Cu (111)/Sn-terminated orthorhombic perovskite-type CaSnO3 (010) stack / ML-r2SCAN+rVV10 (remark: this method failed a lab check) / min(W_sep, 2γ_metal) 1.63 J/m^2